FeCSbO6(110) surface (P4_2nm, no. 102) by an ML model of the study of adsorption in HSE06 (starting from r²SCAN's structures) → HSE06 adsorption energy of H -1.88 eV
Pr2Ce2UO10(0001) surface (R-3m, no. 166) by ML-RPBE → RPBE adsorption energy of O 3.43 eV
MgZnS2 (P-4m2), (112) surface by ML-RPBE → RPBE adsorption energy of H 1.79 eV
Cd3Si2P(20-1) surface (C2/m, no. 12) by an ML model of the study of adsorption in HSE06 (starting from r²SCAN's structures) → energy of adsorption of OH from the Heyd–Scuseria–Ernzerhof (HSE06) functional -0.47 eV